Output of a DFT surrogate for known or invented materials (not simulated directly):

| compound | space group | theory | static permittivity |
|---|---|---|---|
| RbLiSe | P4/nmm | ML-r2SCAN and r2SCAN+rVV10 | 7.6 |
| rhombohedral CrTa<sub>3</sub>As<sub>6</sub>O<sub>24</sub> | R3 | ML-r2SCAN+U and HSE06 | 10.6 |
| monoclinic NaGdS<sub>2</sub>O<sub>8</sub> | P2<sub>1</sub>/m | ML-HSE06 | 7.8 |
| monoclinic MoAg<sub>3</sub>KS<sub>5</sub> | C2/m | ML-r2SCAN | 9.5 |
| Ba5OS4 | I-4m2 | ML-r2SCAN | 19.5 |
| Sb2Se4O11 | C2/c | ML-r2SCANh | 15.4 |
| C3N4 | Fd-3m | ML-r2SCAN | 5.95 |
| rhombohedral Ti<sub>5</sub>Zn<sub>2</sub>O<sub>12</sub> | R-3 | ML-r2SCAN | 46.4 |
| CaMnAl2O6 | P3112 | ML-r2SCAN+U and HSE06 | 10.2 |
| CoWO3(SeO4) | Pmmn | ML-r2SCAN+U and HSE06 | 9.2 |
| rhombohedral ordered K<sub>0.75</sub>Rb<sub>0.25</sub>GaO<sub>2</sub> | R-3m | ML-r2SCAN | 10.9 |
| triclinic ordered Ba<sub>0.75</sub>Sr<sub>0.25</sub>Hg<sub>2</sub>F<sub>6</sub> | P1 | ML-r2SCAN+U and HSE06 | 12.2 |